Values estimated by a neural network.

We ran ML-r2SCAN on the Cu-Zn compound Cu3Zn5 (space group Cmmm) and found that its ΔE_f is -0.08 eV atom⁻¹. We ran ML-r2SCAN on Zr2AuIn (space group P4/mmm) and found that its ΔE_f is -0.49 eV atom⁻¹.